Machine-learning estimates for known or invented materials (not simulated directly):

When PaCuTlTe3 (Cmcm, No. 63) (at 300 K) is calculated with ML-r2SCAN+rVV10, the coherences' conductivity κC as a percentage of total lattice thermal conductivity is 12.5. When AlSn2BiSb2O12 (I4/mmm) (at 300 K) is calculated with ML-r2SCAN+U, the coherences' conductivity κC as a percentage of total lattice thermal conductivity is 8.4. When CdCs2O4 (I41/a, No. 88) (at 300 K) is calculated with ML-r2SCAN meta-GGA, the coherences' conductivity κC as a percentage of total lattice thermal conductivity is 17.7. We ran ML-r2SCAN+rVV10 on InAlS2 (P-6m2) (at 300 K) and found that its coherences' conductivity κC as a percentage of total lattice thermal conductivity is 0.8. When Fe2AsO4Cl (P21/m, No. 11) (at 300 K) is calculated with ML-r2SCAN meta-GGA, the coherences' conductivity κC as a percentage of total lattice thermal conductivity is 12.0. When Rb2CaTaFeO6 (P21/c) (at 300 K) is calculated with ML-r2SCAN+U, the coherences' conductivity κC as a percentage of total lattice thermal conductivity is 20.8. We ran ML-r2SCAN meta-GGA on LuWO4Cl (C2/m) (at 300 K) and found that its coherences' conductivity κC as a percentage of total lattice thermal conductivity is 13.8. When Al2BO5 (C2/c, No. 15) (at 300 K) is calculated with ML-r2SCAN+U, the coherences' conductivity κC as a percentage of total lattice thermal conductivity is 4.0. We ran ML-r2SCAN meta-GGA on LaAl2GaO6 (P1) (at 300 K) and found that its coherences' conductivity κC as a percentage of total lattice thermal conductivity is 12.6. We ran ML-r2SCAN meta-GGA on Ga2GeO4 (Ama2, No. 40) (at 300 K) and found that its coherences' conductivity κC as a percentage of total lattice thermal conductivity is 6.3. When NiMoO4 (C2/m) (at 300 K) is calculated with ML-r2SCAN+U, the coherences' conductivity κC as a percentage of total lattice thermal conductivity is 7.2. We ran ML-r2SCAN meta-GGA on Al2MgTe4 (Fd-3m, No. 227) (at 300 K) and found that its coherences' conductivity κC as a percentage of total lattice thermal conductivity is 5.6. When La2MnCu3SiPdO10 (P21/c, No. 14) (at 300 K) is calculated with ML-r2SCAN meta-GGA, the coherences' conductivity κC as a percentage of total lattice thermal conductivity is 27.3. We ran ML-r2SCAN meta-GGA on NiF2 (nickel(II) fluoride) (Pnma, No. 62) (at 300 K) and found that its coherences' conductivity κC as a percentage of total lattice thermal conductivity is 3.2. We ran ML-r2SCAN+rVV10 on Pb2Er6EuS12 (Pnma, No. 62) (at 300 K) and found that its coherences' conductivity κC as a percentage of total lattice thermal conductivity is 24.3. We ran ML-r2SCAN meta-GGA on PrInO3 (praseodymium indate) (R3c, No. 161) (at 300 K) and found that its coherences' conductivity κC as a percentage of total lattice thermal conductivity is 6.4. When B2GeO4 (Ama2, No. 40) (at 300 K) is calculated with ML-r2SCAN meta-GGA, the coherences' conductivity κC as a percentage of total lattice thermal conductivity is 2.3. When OsSe2Br2 (C2/m, No. 12) (at 300 K) is calculated with ML-r2SCAN+rVV10, the coherences' conductivity κC as a percentage of total lattice thermal conductivity is 1.7. We ran ML-r2SCAN+rVV10 on La2OTe2 (Immm, No. 71) (at 300 K) and found that its coherences' conductivity κC as a percentage of total lattice thermal conductivity is 3.5. When Cs4GeO4 (R3m, No. 160) (at 300 K) is calculated with ML-r2SCAN+U, the coherences' conductivity κC as a percentage of total lattice thermal conductivity is 35.7. When TiCaF5 (C2/c, No. 15) (at 300 K) is calculated with ML-r2SCAN+U, the coherences' conductivity κC as a percentage of total lattice thermal conductivity is 30.3. When AgLaSrS2Se (Cmcm, No. 63) (at 300 K) is calculated with ML-r2SCAN+rVV10, the coherences' conductivity κC as a percentage of total lattice thermal conductivity is 9.8. When VSrHO2 (P4/mmm, No. 123) (at 300 K) is calculated with ML-r2SCAN meta-GGA, the coherences' conductivity κC as a percentage of total lattice thermal conductivity is 2.1. When HgCs2GeTe4 (Fddd, No. 70) (at 300 K) is calculated with ML-r2SCAN+rVV10, the coherences' conductivity κC as a percentage of total lattice thermal conductivity is 29.7.